ML-DFT (r2SCAN) predicts that Ce₂PdAl₂ (C2/c) has a magnetization M of 0.208 μB per atom. ML-DFT (r2SCAN) predicts that SrGe(AsO₄)₂ (C2/m) has a zero-point energy correction of 76 meV per atom. ML-DFT (r2SCAN) predicts that Sr₇Co₇Pd₃Pt₃₅ (P6/mmm) has a ρλ of 18.6 ×10⁻¹⁶ Ω m². ML-r²SCAN+rVV10 shifted to the HSE06 gap predicts that YPaSi₃Hg₁₂Te₂₂ (P1̄) has an optical absorption edge at 10 μm⁻¹ (direct transitions only) of 1.88 eV.